Estimates, from a fitted model

-- ML-estimated electrical resistivity of CaFe2Sb2 is 130 μΩ cm